Approximate values: calculated results with some random noise added.

In this work, the partitioning energy (bulk AlN minus bulk GaN) for In in place of Al or Ga at the interface of AlN on GaN(0001) (2.85×10¹⁴ per cm²) at the approximate r²SCAN level is about -0.16 eV.
Note that the approximate r²SCAN+rVV10 W_sep for I-42m Zr3GeO8(001) on P-3m1 Ge2As2Te5(0001) is 0.5 J m-2.
Property: Eb (isolated defects minus complex) for neutral pair from neutral constituents; system: N on O's site next to Ta on Hf's site in monoclinic HfO2 (P21/c); approximate HSE06 value: about 3.45 eV.
For a (11-22) grain boundary in Ru with O in hole 3, approximate r²SCAN (Ansatz, on a learned potential's structure, coarse mesh, cutoff ev: 650) gives the grain boundary segregation energy per defect as about 0.00 eV.
The approximate r²SCAN+rVV10 rigid work of separation for a scandium(10-10) contact to single-layer h-BN is 1.44 J m-2.
For the GaP0.1875Sb0.8125/CdS0.4375Se0.5625 heterojunction, (110) orientation, at the in-plane lattice constant of CdS0.4375Se0.5625, the valence-band offset (GaP0.1875Sb0.8125 minus CdS0.4375Se0.5625) expected from approximate HSE06+SOC is 1.5 eV.
Density functional theory with approximate r²SCAN+rVV10 puts the W_sep for titanium carbide (100) on diplatinum silicide (100) at about 2.1 J m-2.
